Machine-learning estimates for real and hypothetical materials.

Ba₂Pd₂Si [#15] by ML-r²SCAN -> 450 nm reflectance 42 %
RhP [Cmcm] by ML-r²SCAN -> 450 nm reflectance 47 %
Zr₄In₃ [#156] by ML-r²SCAN -> 450 nm reflectance 48 %
Pd2In2Sn [Pmmn] by ML-r²SCAN -> 450 nm reflectance 60 %